ML estimates for materials that may not exist (not calculations)

Y3IrO6 (P21/c), palladium replacing iridium (Pd_Ir), in the growth that favours it most by ML-r²SCAN with HSE06 band edges (remark: further charges may be stable) → formation energy with Fermi level in mid gap -0.1 eV
Hf2Al16Pd9PtW2 (P4mm) by ML-r2SCAN → energy of formation -0.7 eV/atom
marcasite-type CrSb2 by ML-r2SCAN → phonon-limited resistivity at 300 K 55 μΩ cm
LuMg4Te8As3Br4 (P21/m) by ML-r2SCAN → bulk modulus 21 GPa